Approximate values: calculated results with some random noise added.

Q: What is the approximate DFT (r2SCAN) metastable ε(0/-1) − Ev for a vacancy of S next to a vacancy of Zn in zinc-blende ZnS (F-43m)? A: about 2.32 eV.
For RuB2 on Ge(110) (remark: this method failed its lab check), the approximate r2SCAN with HSE06 band edges φBp is 0.52 eV.
At the approximate hybrid DFT (HSE06) level, the impurity energy difference (AlAs bulk minus GaAs bulk) for Mn incorporated on Al or Ga sites at the AlAs/GaAs(001) heterojunction interface (1.56×10¹⁴ per cm²) is 0.10 eV.
The entry for Sn_In-N_O in InGaZnO4 (IGZO) (P2/m, an ordered alloy) records the approximate hybrid DFT (HSE06) binding energy of the complex (positive means attraction) for neutral defects as 1.48 eV.
The approximate hybrid DFT (HSE06) data give the Ec − ε(-1/-2) for H_i-V_Si in zinc-blende Si0.5Ge0.5 (an ordered alloy) as 0.15 eV.
According to approximate DFT (r2SCAN), the energy barrier for three-dimensional migration for interstitial La (La_i) diffusion in SrTiO3 (STO) (I4/mcm, tetragonal, q = +3) (remark: In r2SCAN a form with the displaced host atom further from the guest, or the host further rearranged, lies up to 0.8 eV below the lowest compact form) equals 1.79 eV.
